* YInAs2 in P3m1, (11-21) surface: ML-r²SCAN+rVV10 ionization potential 4.61 eV